Estimated by a model fitted to DFT

formula; symmetry; case; method; result
alpha-quartz O2Si; P3221; C–C complex (C_{O}–C_{i}); estimated HSE06 hybrid DFT; pair binding energy (neutral defects, energy cost of separating the pair) 4.28 eV
monoclinic indium gallium zinc oxide (InGaZnO4); P2/m; N–Si complex (NO–SiIn), atomically ordered alloy; estimated HSE06 hybrid DFT; pair binding energy (N_{O} (q = -1) + Si_{In} (q = +1) → (N_{O}–Si_{In}) (q = 0), energy cost of separating the pair) 0.61 eV